Properties predicted by machine learning (not calculations)

[ML-DFT (r2SCAN)] Ti (titanium) (P63/mmc), dilute Se solute: solution energy relative to the elemental solute = -1.1 eV